According to ML-r2SCAN meta-GGA, Y3InSe6 (space group P21/m) (at 300 K) has a percentage of lattice thermal conductivity from wave-like tunnelling of 21.
According to ML-r2SCAN meta-GGA, Sc4FeCo3B6N (space group P4/nmm) has a percentage of solar radiation absorbed by an opaque slab of 46 %.
According to ML-r2SCAN meta-GGA, ScHf<sub>2</sub>C<sub>3</sub> (space group Pnma) has a visible light transmittance of a 10 nm film of 40 %.
At the ML-r2SCAN meta-GGA level, SrAg4In8 (space group I4/mmm) shows an inverse volume compressibility of 57 GPa.
At the ML-r2SCAN meta-GGA level, Sc<sub>4</sub>InGaN<sub>2</sub> (space group P-6m2) shows a density of 5.0 g cm⁻³.
At the ML-r2SCAN meta-GGA level, barium aluminum niobate (space group R-3m) shows an inverse volume compressibility of 140 GPa.
At the ML-r2SCAN meta-GGA level, Mg<sub>3</sub>Cu<sub>2</sub> (space group P4/mbm) shows a density of 3.9 g cm⁻³.
According to ML-r²SCAN+U+rVV10, molybdenum oxide trifluoride (space group P2<sub>1</sub>/c) has a widest phononic band gap of 197 cm^-1.